According to ML-r²SCAN, orthorhombic Hf3TiAs4 (hafnium titanium arsenide) [#65] has a real part of the dielectric function at 633 nm of 1.2.

According to ML-r²SCAN, SrCa2Cu2In2 [R-3m] has a real part of the dielectric function at 633 nm of -7.9.